These calculated values have been blurred a little, so none is exact

| Crystal | Space group | Case | Method | Remark | Binding energy (positive if they attract) (N_O(+5) + Y_Hf(-1) → N_O–Y_Hf(+4)) [eV] |
|---|---|---|---|---|---|
| o-hafnium(IV) oxide | Pca2$_1$ | N-Y pair (NO–YHf) | approximate HSE06 | N_O–Y_Hf(+4) has rearranged away from the named sites; N_O–Y_Hf(+4) may not be converged; the host may rearrange around N_O(+5); N_O(+5) may not be converged | 0.94 |